Task: estimate the ML-r²SCAN+rVV10 result for the orthorhombic SrZrO3(010)/cubic C(100) interface, coincidence cell 2 (remark: this method failed a lab check).
Answer: ideal work of separation 2.45 J m⁻²

Task: estimate the ML-r²SCAN+rVV10 result for the orthorhombic V2B3(010)/rhombohedral SnSb2Te4(0001) interface, coincidence cell 2 (remark: this method failed a lab check).
Answer: ideal work of separation 2.21 J m⁻²